Estimated by a model fitted to DFT

Task: estimate the ML-predicted r²SCAN+rVV10 result for Cmce CoGe2(201) on I4/mcm CoSn2(110).
Answer: work of separation 1.6 J/m2

Q: What does ML-predicted r²SCAN+rVV10 give for VP (10-10) on ZnGa$_{2}$Te$_{4}$ (100) (remark: this method failed a lab check: work of separation)?
A: The work of separation is 0.73 J/m2.

Task: estimate the ML-predicted r²SCAN+rVV10 result for Zr$_{5}$Te$_{4}$ (110) on LiC (112) (remark: this method failed a lab check: work of separation).
Answer: work of separation 0.82 J/m2

Q: What does ML-predicted r²SCAN+rVV10 give for NbGe$_{2}$ (0001) on FeGa$_{3}$ (111) (remark: this method failed a lab check: work of separation)?
A: The work of separation is 2.45 J/m2.

Q: What does ML-predicted r²SCAN+rVV10 give for Cu (111) on KSmS$_{2}$ (10-11) (remark: this method failed a lab check: work of separation)?
A: The work of separation is 0.76 J/m2.

Task: estimate the ML-predicted r²SCAN+rVV10 result for MgI$_{2}$ (0001) on Mg$_{2}$Sn (111).
Answer: work of separation 0.21 J/m2

Q: What does ML-predicted r²SCAN+rVV10 give for P-6m2 LiPd(10-10) on I4mm Pb2ZrTiO6(100) [perovskite (110)] (remark: this method failed a lab check: work of separation)?
A: The work of separation is 1.65 J/m2.

Task: estimate the ML-predicted r²SCAN+rVV10 result for PtGe (001) on cubic ZnS (100) (remark: this method failed a lab check: work of separation).
Answer: work of separation 0.94 J/m2

Task: estimate the ML-predicted r²SCAN+rVV10 result for Cr$_{5}$B$_{3}$ (101) on Nb$_{2}$AlC (0001).
Answer: work of separation 5.68 J/m2

Task: estimate the ML-predicted r²SCAN+rVV10 result for TiSi$_{2}$ (010) (Cmcm) on RuB$_{2}$ (001).
Answer: work of separation 3.87 J/m2

Q: What does ML-predicted r²SCAN+rVV10 give for Fm-3m Cu(100) on Fm-3m InTe(100)?
A: The work of separation is 1.49 J/m2.

Task: estimate the ML-predicted r²SCAN+rVV10 result for Pb (100) on Li$_{3}$Sb (100) (remark: this method failed a lab check: work of separation).
Answer: work of separation 0.68 J/m2

Q: What does ML-predicted r²SCAN+rVV10 give for Fm-3m TaC(100) on P4/nmm AcOCl(001) (remark: this method failed a lab check: work of separation)?
A: The work of separation is 0.41 J/m2.

Task: estimate the ML-predicted r²SCAN+rVV10 result for PtSe$_{2}$ (0001) on Sr$_{2}$NI (10-14) (remark: this method failed a lab check: work of separation).
Answer: work of separation 0.47 J/m2

Task: estimate the ML-predicted r²SCAN+rVV10 result for Cu$_{2}$ZnSnS$_{4}$ (100) on Bi$_{2}$SiO$_{5}$ (100).
Answer: work of separation 1.09 J/m2

Task: estimate the ML-predicted r²SCAN+rVV10 result for Sc$_{2}$O$_{3}$ (100) on PbSe (100).
Answer: work of separation 1.11 J/m2

Task: estimate the ML-predicted r²SCAN+rVV10 result for Nb (110) on LaZn (110).
Answer: work of separation 2.73 J/m2

Task: estimate the ML-predicted r²SCAN+rVV10 result for Mo$_{3}$B$_{2}$ (100) on Zr$_{2}$Ni (101).
Answer: work of separation 4.79 J/m2

Q: What does ML-predicted r²SCAN+rVV10 give for VB$_{2}$ (10-12) on NbSb$_{2}$ (20-1)?
A: The work of separation is 2.38 J/m2.

Task: estimate the ML-predicted r²SCAN+rVV10 result for Al (111) on CdUO$_{4}$ (010) (remark: this method failed a lab check: work of separation).
Answer: work of separation 1.39 J/m2

Q: What does ML-predicted r²SCAN+rVV10 give for Pm-3n W(111) on R-3m Ba2NF(01-12) (remark: this method failed a lab check: work of separation)?
A: The work of separation is 1.35 J/m2.

Task: estimate the ML-predicted r²SCAN+rVV10 result for TaS$_{2}$ (0001) on Ta$_{4}$N$_{5}$ (100).
Answer: work of separation 1.56 J/m2

Task: estimate the ML-predicted r²SCAN+rVV10 result for P63/mmc Ta2GaC(0001) on Fm-3m InTe(110).
Answer: work of separation 2.62 J/m2

Task: estimate the ML-predicted r²SCAN+rVV10 result for F-43m LiAlGe(110) on Fd-3m MgSc2S4(110).
Answer: work of separation 0.88 J/m2